# Approximate values from a learned model for possibly hypothetical materials (not simulated directly)

[ML-r2SCAN] RaBiO3 [P3_1]: estimated band gap = 0.83 eV